Machine-learning estimates, not calculations

ML-r²SCAN+rVV10 run on cubic SrTiO3(100)/orthorhombic Cs2Se3(010) interface finished: work of separation = 0.59 J/m²